Estimates, from a fitted model

Under ambient conditions, Ti3Si2Ge has an ML-estimated longitudinal velocity of 7.4 km s⁻¹.